Approximate values: calculated results with some random noise added.

When monoclinic Lu2Si2O7(110)/hexagonal WS2(0001) is treated with approximate r2SCAN+rVV10 with HSE06 band edges, the conduction band step from WS2 to Lu2Si2O7 is about 3.2 eV.
With the approximate HSE06 functional, the binding energy E_b for As_{Ge}⁺¹ + Va_{O}⁰ → (As_{Ge}-Va_{O})⁺¹ (positive = bound) for As on Ge's site next to a vacancy of O in rutile GeO2 (P42/mnm) works out to 1.5 eV.
Applied to Al on Sc's site next to Al on Sc's site in cubic Sc2O3 (Ia-3), approximate HSE06 gives the binding energy E_b for neutral defects (positive = bound) as -0.6 eV.
The approximate HSE06 (VASP, unrelaxed) functional places the change in electron barrier height (ΔΦ_B,n) for the Se-doped a-Ti0.50Si0.50/Si contact (wide sample 3, dopant on Si site 6 in the film, next to 7 Ti + 2 Si) at 0.02 eV.
As for a defect pair of Be at the B position and a N antisite on the B site in h-BN (P63/mmc, #194), the binding energy E_b for neutral defects (positive = bound) with approximate HSE06 comes out at 2.8 eV.
For Ti_{i} diffusion in BeO (P63mc, #186, wurtzite, +2 charge state, unpaired electrons: 2), the E_m (3D, upper bound) expected from approximate r²SCAN is about 1.98 eV.
Entry for tetragonal AgGaS2(101)/tetragonal ZnSnP2(100): approximate r2SCAN+rVV10 with HSE06 band edges valence band step from ZnSnP2 to AgGaS2 = 0.17 eV.
For a vertical WTeS/WSe2 heterostructure of monolayers, we find the approximate r2SCAN+rVV10 with HSE06 band edges conduction band step from WSe2 to WTeS to be -1.40 eV.
The valence band step from BeTe to In4Se3 that approximate r2SCAN+rVV10 with HSE06 band edges assigns to Pnnm In4Se3(010) on F-43m BeTe(100) is -0.24 eV.
Approximate HSE06 puts the binding energy E_b for neutral defects (positive = bound) for a defect pair of Al at the Ge position and a vacant O site in rutile GeO2 at about 2.8 eV.
